Estimates from a network trained on simulations for known or invented materials (not first-principles results)

Calculations on the interface between vanadium tetraphosphide and β-Ga2O3(-201) with ML-r2SCAN yield an areal energy density of the interface of 0.98 J/m^2.

With ML-r2SCAN, we obtain for Ba on AlGaAs2(001) an areal energy density of the interface of -1.98 J/m^2.

Calculations on the interface between La5Si3 and gallium nitride (10-10) with ML-r2SCAN yield an areal energy density of the interface of 0.08 J/m^2.

With ML-r2SCAN, we obtain for Hf5Si3 on SiGe(110) an areal energy density of the interface of 0.96 J/m^2.

Calculations on CoAl on AlSb(110) with ML-r2SCAN yield an areal energy density of the interface of 1.27 J/m^2.

With ML-r2SCAN, we obtain for the interface between PtGa2 and InGaAs2(001) an areal energy density of the interface of 0.85 J/m^2.

With ML-r2SCAN, we obtain for the interface between zinc and zinc selenide (001) an areal energy density of the interface of 0.60 J/m^2.

With ML-r2SCAN, we obtain for the interface between diplatinum silicide and cadmium selenide (10-10) an areal energy density of the interface of 1.09 J/m^2.